Predictions of a model fitted to DFT for possibly hypothetical materials (not first-principles results)

amorphous Si63Al22La15 oxynitride with 37% N | ML-r2SCAN with HSE06's shift (remark: a learned potential made the glass; this method failed a lab check) | predicted optical band gap E_g from the Tauc plot: 5.05 eV
amorphous Si58Mg31Zr11 oxide | ML-r2SCAN+rVV10 (remark: a learned potential made the glass) | energy of formation from the elements: -3.05 eV atom⁻¹